# Neural-network predictions

[ML-hybrid DFT (HSE06)] FeCo₃O₆ [C2/m, No. 12], (100) facet, from the bulk band edges: ionization energy = 7.26 eV
[ML-r²SCAN+rVV10] C₁₂H₁₂N₁₀O₁₀Te₂Mg [P1̄, No. 2]: electron band mass = 5.7 m₀
[ML-DFT (r2SCAN)] Sr₃CaS₄ [Cmmm, No. 65]: bulk modulus K = 54 GPa
[ML-r²SCAN+rVV10] ZnF₂ bilayer (remark: this method failed a lab check): work of adhesion = 0.387 J/m2
[ML-r²SCAN+rVV10] K₄Y₃Br₃N₂Cl₄ [Cmcm, No. 63]: electron band mass = 0.94 m₀
[ML-r²SCAN+rVV10] SrZnS2 [Pca21], (100) surface: γ_surf = 0.72 J/m2
[ML-DFT (r2SCAN)] Cr [P6₃/mmc, No. 194], isolated Y solute atom: heat of solution with respect to the pure elemental solute = 2.90 eV
[ML-r²SCAN+rVV10] Tl₂MnSiSe₄ [I4̄2m, No. 121] (remark: without LO-TO splitting): highest-frequency Γ mode without LO–TO splitting = 410 1/cm
[ML-DFT (r2SCAN)] Cu₃Sb [Pmmn, No. 59], (021) facet: work function φ = 4.51 eV
[an ML model of a learned potential] melt-quenched amorphous germanium-arsenic-tellurium-selenium (13 at.% Ge, 3 at.% As, 30 at.% Te and 54 at.% Se): ρ_mass = 4.62 g/cm3
[ML-r²SCAN+rVV10] melt-quenched amorphous niobium-hydrogen (94 at.% Nb and 6 at.% H, 2.192 g/cc) (remark: a learned potential made the glass): formation energy E_f = 0.22 eV atom⁻¹
[ML-hybrid DFT (HSE06)] CdZnO2 [Pmn21], O vacancy (remark: further charges may be stable): (0/−) level relative to the valence band maximum = 1.94 eV
[ML-hybrid DFT (HSE06)] BaMgVF₆ [P2₁, No. 4]: high-frequency dielectric constant ε∞ = 2.19
[ML-hybrid DFT (HSE06)] Zn4TcN5 [I-4]: estimated band-gap energy = 1.73 eV
[ML-HSE06 with spin–orbit coupling] Ga₀.₁₈₇₅Al₀.₈₁₂₅As–In₀.₅₆₂₅Ga₀.₄₃₇₅As₀.₃₁₂₅P₀.₆₈₇₅ heterointerface, strained to GaAs (110) (remark: this method failed a lab check): barrier height for electrons going from Al₀.₈₁₂₅Ga₀.₁₈₇₅As to In₀.₅₆₂₅Ga₀.₄₃₇₅As₀.₃₁₂₅P₀.₆₈₇₅ = -0.23 eV
[ML-DFT (r2SCAN)] Na₄La₆Sn₃Bi₃F₄₃ [P1̄, No. 2], at 300 K: lattice thermal conductivity without isotope scattering = 0.82 W/m·K
[ML-HSE06 with spin–orbit coupling] GaAs–In₀.₅₆₂₅Al₀.₃₁₂₅Ga₀.₁₂₅As heterointerface, strained to Ge (110) (remark: this method failed a lab check): barrier height for holes going from GaAs to In₀.₅₆₂₅Al₀.₃₁₂₅Ga₀.₁₂₅As = -0.08 eV
[ML-DFT (r2SCAN)] La5SmGa6O18 [P321], (10-14) surface (remark: 4f levels left out): ionization energy = 6.17 eV
[ML-DFT (r2SCAN)] Ti₂AgN [P3̄m1, No. 164]: estimated band-gap energy = 0.00 eV
[ML-r²SCAN+rVV10] KNaLi₂Mg₂Si₂S₈ [P4̄, No. 81]: shear elastic modulus = 15.9 GPa
[ML-DFT (r2SCAN)] Cu₂Fe₃Sn [R3̄m, No. 166]: formation energy per atom = 0.14 eV atom⁻¹
[ML-DFT (r2SCAN)] Ca₃Na₂N₆ [I4/mmm, No. 139]: bare plasma frequency ωpl = 2.20 eV
[ML-r²SCAN+rVV10] Hg₈Cd₇VTe₈S₈ [P1, No. 1]: estimated band-gap energy = 0.00 eV
[ML-DFT (r2SCAN)] melt-quenched amorphous aluminum-arsenic-selenium (18 at.% Al, 42 at.% As and 40 at.% Se) (remark: a learned potential made the glass): zero-frequency dielectric constant = 11.8